Approximate values from a learned model for materials that may not exist (not simulated directly):

an ML model of a learned potential run on amorphous Si61Sr30Mg9 oxide finished: density = 3.1 g/cm³
an ML model of a learned potential run on melt-quenched amorphous SiMgLaON (21.2 at.% Si, 11.2 at.% Mg, 9.1 at.% La, 40.9 at.% O and 17.5 at.% N) finished: density = 3.8 g/cm³